Surrogate-model predictions

When the C$_{Hf}$–F$_{O}$ complex in o-HfO$_{2}$ (space group Pca2$_{1}$, no. 29) is calculated with ML-HSE06 (remark: shallow levels aren't counted), the trap level E$_{t}$ − E$_{v}$ (+1/−1) is 4.17 eV.